Q: What does ML-DFT (r2SCAN) give for LaCu₆Ge₂ (P4/mmm)?
A: The density is 8.10 g/cm^3.

Q: What does ML-r2SCAN+rVV10 give for SnBiLiTe₃ (P2₁/m)?
A: The predicted minimum direct band gap with spin-orbit coupling is 0.64 eV.